# Estimates from a network trained on simulations (not first-principles results)

ML-r2SCAN+rVV10 with HSE06 band edges run on Co(0001)/ScN(001) finished: Schottky barrier to the conduction band = -0.22 eV
ML-r2SCAN+rVV10 with HSE06 band edges run on Ni(001)/YAlO3(010) finished: Schottky barrier to the conduction band = 4.04 eV
ML-r2SCAN+rVV10 with HSE06 band edges run on Rh(001) on LaAlO3(11−20) (rhombohedral perovskite structure) finished: Schottky barrier to the conduction band = 2.04 eV
ML-r2SCAN+rVV10 with HSE06 band edges run on Ta(110)/ZnO(10−10) finished: Schottky barrier to the conduction band = -0.27 eV
ML-r2SCAN+rVV10 with HSE06 band edges run on Au(001)/Sr2TiO4(001) finished: Schottky barrier to the conduction band = 1.66 eV
ML-r2SCAN+rVV10 with HSE06 band edges run on Al(111)/LaScO3(100) finished: Schottky barrier to the conduction band = 1.70 eV
ML-r2SCAN+rVV10 with HSE06 band edges run on Ni(001)/LaInO3(100) finished: Schottky barrier to the conduction band = 1.42 eV
ML-r2SCAN+rVV10 with HSE06 band edges run on W(110) on TeO2(100) (paratellurite structure) finished: Schottky barrier to the conduction band = 2.03 eV
ML-r2SCAN+rVV10 with HSE06 band edges run on Cr(110)/BaWO4(001) finished: Schottky barrier to the conduction band = 1.50 eV
ML-r2SCAN+rVV10 with HSE06 band edges run on Ni(001) on LaPO4(010) (monazite structure) finished: Schottky barrier to the conduction band = 3.55 eV
ML-r2SCAN+rVV10 with HSE06 band edges run on Au(111) on AlN(11−20) (wurtzite structure) finished: Schottky barrier to the conduction band = 3.31 eV
ML-r2SCAN+rVV10 with HSE06 band edges run on Zn(0001) on LaPO4(010) (monazite structure) finished: Schottky barrier to the conduction band = 3.33 eV
ML-r2SCAN+rVV10 with HSE06 band edges run on Rh(001)/AlN(11−20) finished: Schottky barrier to the conduction band = 3.32 eV
ML-r2SCAN+rVV10 with HSE06 band edges run on CuAu(101)/Na2O(110) finished: Schottky barrier to the conduction band = 1.22 eV
ML-r2SCAN+rVV10 with HSE06 band edges run on TiN(001) on SrO-ended SrTiO3(001) (cubic perovskite structure) finished: Schottky barrier to the conduction band = 0.08 eV
ML-r2SCAN+rVV10 with HSE06 band edges run on In(101)/Na2O(110) finished: Schottky barrier to the conduction band = 0.44 eV
ML-r2SCAN+rVV10 with HSE06 band edges run on TiN(001)/LiTaO3(11−20) finished: Schottky barrier to the conduction band = 0.94 eV
ML-r2SCAN+rVV10 with HSE06 band edges run on Na(110) on LiCl(110) (rock salt structure) finished: Schottky barrier to the conduction band = 2.32 eV
ML-r2SCAN+rVV10 with HSE06 band edges run on Ga(010) on LaAlO3(10−10) (rhombohedral perovskite structure) finished: Schottky barrier to the conduction band = 1.72 eV
ML-r2SCAN+rVV10 with HSE06 band edges run on Cu(111)/MgF2(100) finished: Schottky barrier to the conduction band = 2.81 eV
ML-r2SCAN+rVV10 with HSE06 band edges run on Al3Sc(111)/CaCO3(10−14) finished: Schottky barrier to the conduction band = 2.92 eV
ML-r2SCAN+rVV10 with HSE06 band edges run on Cr(110) on YF3(001) (β-YF3 structure) finished: Schottky barrier to the conduction band = 3.56 eV
ML-r2SCAN+rVV10 with HSE06 band edges run on Sb(0001) on YF3(001) (β-YF3 structure) finished: Schottky barrier to the conduction band = 4.66 eV
ML-r2SCAN+rVV10 with HSE06 band edges run on Ni(111)/LaInO3(100) finished: Schottky barrier to the conduction band = 1.56 eV